Q: What does an ML model of a dielectric-dependent hybrid + spin-orbit coupling give for the interface of Ba0.5Pb0.5Sn0.5Ti0.5O3 with Ca0.5Pb0.5Sn0.5Ti0.5O3 grown on Y0.5Bi0.5ScO3(001) (remark: this method failed a lab check)?
A: The hole barrier from the first layer into the second is -0.7 eV.

Q: What does an ML model of a dielectric-dependent hybrid + spin-orbit coupling give for CaZr0.5Hf0.5O3/KNbO3 on LaScO3(001) (remark: this method failed a lab check)?
A: The hole barrier from the first layer into the second is -0.6 eV.